* monoclinic Mn2WO6(13-2) surface (C2/m, no. 12): ML-r²SCAN+U+rVV10 ionisation energy 6.53 eV
* junction between In0.0625Ga0.9375As0.75P0.25 and ZnMgSe (Zn content 93.75%), strained to InAs (001): ML-HSE06 with spin–orbit coupling (remark: this method failed a lab check) electron barrier from the first layer into the second layer 0.42 eV
* rhombohedral LaAlO3 (R-3c, no. 167), at T = 300 K: ML-r2SCAN meta-GGA lattice thermal conductivity κ_pure of isotopically pure material 9.9 W/m·K
* a-Fe39Ni49Hf12: ML-r2SCAN meta-GGA (remark: a learned potential made the glass) ΔE_form -0.06 eV per atom